formula & space group & functional & estimated band gap [eV] \\
\hline
Si3Pd12Sn & Ibam & ML-DFT-r2SCAN & 0.00 \\
MoSe6ICl6 & P-1 & ML-r2SCAN+U+rVV10 & 1.04 \\